Rough figures, taken from calculations and perturbed at random

{"formula": "α-GaN", "case": "nearest-neighbour configuration of one Ge atom in place of a host Ga atom and the V_Ga defect", "xc": "approximate HSE06", "binding energy (attraction positive) for Ge_Ga(+1) + v_Ga(0) → Ge_Ga–v_Ga(+1) [eV]": 0.68}
{"formula": "polar orthorhombic HfO2", "case": "single Zr atom replacing Hf directly beside a vacancy on the Hf sublattice", "xc": "approximate HSE06", "remark": "Zr_Hf–v_Hf(-4) may not be converged; Zr_Hf–v_Hf can rearrange into a lower defect; v_Hf(-4) may not be converged; v_Hf can rearrange into a lower defect", "binding energy (positive if they attract) (Zr_Hf(0) + v_Hf(-4) → Zr_Hf–v_Hf(-4)) [eV]": 0.16}
{"formula": "monoclinic ZrO2", "case": "Sc substituting for Zr and a single Si atom replacing Zr on neighbouring sites", "xc": "approximate HSE06", "remark": "the host may rearrange around Sc_Zr–Si_Zr(+1); the host may rearrange around Sc_Zr–Si_Zr(+2)", "transition level above valence band (+2/+1) [eV]": 0.42}
{"formula": "monoclinic Ga2O3", "case": "Mg_Ga substitution paired with Mg substituting for Ga", "xc": "approximate HSE06", "binding energy when E_F lies at the conduction band's bottom [eV]": -0.63}